Machine-learning estimates, not calculations

Task: estimate the surrogate HSE06 result for O_C–Co_Si in 4H-SiC (P6₃mc, No. 186).
Answer: E_bind (positive if bound) for Fermi level at the conduction band minimum 1.73 eV

Task: estimate the estimated HSE06 result for vacancy-mediated bromine diffusion on the nitrogen sublattice in zinc-blende BN (+3 charge state).
Answer: migration barrier 6.34 eV

Q: What does surrogate HSE06 give for Sn migration by the interstitial mechanism in AlAs (F-43m) (zinc-blende, charge +4)?
A: The migration barrier is 2.13 eV.

Task: estimate the surrogate HSE06 result for Nᵢ–Be_Zr in monoclinic HfZrO₄ (hafnium zirconium oxide) (Pc, No. 7) (ordered alloy structure) (remark: shallow levels aren't counted).
Answer: (−3/−1) level relative to the valence band maximum 3.29 eV

Task: estimate the ML-HSE06 result for K_Si–Ge_Si in hafnon (HfSiO₄) (remark: shallow levels aren't counted).
Answer: (0/+1) level relative to the valence band maximum 1.46 eV

Q: What does estimated r2SCAN give for gallium diffusing interstitially in rutile SnO₂ (+1 charge state)?
A: The migration barrier is 0.45 eV.

Q: What does ML-estimated HSE06 give for Zr_Cu–Ge_Cu in cuprite (Cu₂O)?
A: The E_bind (positive if bound) for Ge_Cu⁰ + Zr_Cu⁰ ⇌ (Ge_Cu-Zr_Cu)⁰ is 0.77 eV.

Task: estimate the estimated HSE06 result for interstitial Be next to interstitial O in zinc-blende GaAs (F-43m).
Answer: E_bind (positive if bound) for Fermi level at the valence band maximum 0.4 eV

Task: estimate the ML-estimated HSE06 result for Fᵢ–Mg_Ga in monoclinic InGaZnO₄ (indium gallium zinc oxide) (P2/m, No. 10) (ordered alloy structure).
Answer: E_bind (positive if bound) for Mg_Ga⁻¹ + Fᵢ⁻¹ ⇌ (Mg_Ga-Fᵢ)⁻² -0.01 eV

Q: What does estimated HSE06 give for Sr_Ga–Mg_Ga in wurtzite GaN?
A: The E_bind (positive if bound) for Fermi level at the valence band maximum is 0.71 eV.

Q: What does ML-HSE06 give for W_Al–N_O in θ-Al₂O₃ (C2/m, No. 12)?
A: The E_bind (positive if bound) for N_O⁻¹ + W_Al⁻¹ ⇌ (N_O-W_Al)⁻² is -0.12 eV.

Q: What does surrogate HSE06 give for Oᵢ–S_O in beta-Ga₂O₃ (C2/m, No. 12)?
A: The E_bind (positive if bound) for neutral pair from neutral constituents is 0.58 eV.

Q: What does estimated HSE06 give for Niᵢ–Sr_Hf in monoclinic HfO₂ (P2₁/c, No. 14)?
A: The E_bind (positive if bound) for Sr_Hf⁻¹ + Niᵢ⁺² ⇌ (Sr_Hf-Niᵢ)⁺¹ is 1.76 eV.

Task: estimate the ML-estimated HSE06 result for vacancy-mediated phosphorus diffusion on the gallium sublattice in zinc-blende GaSb (+1 charge state).
Answer: migration barrier 2.12 eV

Task: estimate the ML-predicted HSE06 result for manganese diffusing interstitially in rock-salt MgO (+3 charge state).
Answer: migration barrier 0.9 eV

Task: estimate the estimated HSE06 result for Oᵢ–Br_N in β-Si₃N₄.
Answer: E_bind (positive if bound) for neutral pair from neutral constituents 5.27 eV